Surrogate-model predictions for materials that may not exist

Task: estimate the ML model of a dielectric-dependent hybrid with spin–orbit coupling result for the interface of β-AlₓIn₁₋ₓGaO₃ (x = 0.5) with β-(AlₓGa₁₋ₓ)₂O₃ (x = 0.25), (001) orientation, at the in-plane lattice constant of β-Al₀.₅Ga₁.₅O₃ (remark: this method failed a lab check).
Answer: CBO (second layer − the first layer) 0.49 eV

Task: estimate the ML model of a dielectric-dependent hybrid with spin–orbit coupling result for the interface of PbHfO₃ with SrTiO₃, (001) orientation, at the in-plane lattice constant of Ba₀.₅Pb₀.₅TiO₃ (remark: this method failed a lab check).
Answer: CBO (second layer − the first layer) -0.24 eV

Task: estimate the ML model of a dielectric-dependent hybrid with spin–orbit coupling result for the interface of β-(AlₓGa₁₋ₓ)₂O₃ (x = 0.25) with β-Al₀.₂₅In₀.₂₅Ga₁.₅O₃, (010) orientation, at the in-plane lattice constant of β-Al₀.₅Ga₁.₅O₃ (remark: this method failed a lab check).
Answer: CBO (second layer − the first layer) -0.53 eV

Q: What does an ML model of a dielectric-dependent hybrid with spin–orbit coupling give for β-In0.25Ga1.75O3/β-Al1.25Ga0.75O3 on β-Ga2O3(−201) (remark: this method failed a lab check)?
A: The CBO (second layer − the first layer) is 1.06 eV.